| compound | space group | functional | result |
|---|---|---|---|
| Sr2Mg2Ga | C2/c, No. 15 | ML-r2SCAN | energy of the lowest plasmon mode 10.1 eV |
| Pt5ZnGa4 | P4/mmm, No. 123 | ML-r2SCAN | C13 164 GPa |
| LaPt2Si2 | P4mm, No. 99 | ML-r2SCAN | longitudinal speed of sound 4.59 km/s |
| ErCu6In | P4/mmm, No. 123 | ML-r2SCAN | C33 154 GPa |